Machine-learning estimates, not calculations

compound	case	functional	remark	result
zinc oxide ZnO	vanadium interstitial adjacent to Ti incorporated on the Zn sublattice	surrogate HSE	shallow levels aren't counted	(+5/+4) transition level above the valence band 0.6 eV
aluminum arsenide AlAs	F interstitial adjacent to Li incorporated on the Al sublattice	ML-estimated HSE	shallow levels aren't counted	(−1/−3) transition level above the valence band 1.53 eV